Estimates for ideal, clean interfaces

We ran surrogate r²SCAN+rVV10 on Im-3m Nb(100) on I4/mmm K2HgO2(001) (remark: this method failed a lab check: work of separation) and found that its work of separation is 3.04 J m-2.

We ran surrogate r²SCAN+rVV10 on cubic La2O3(110) with a hexagonal Sc5Si3(10-10) overlayer (remark: this method failed a lab check: work of separation) and found that its work of separation is 1.86 J m-2.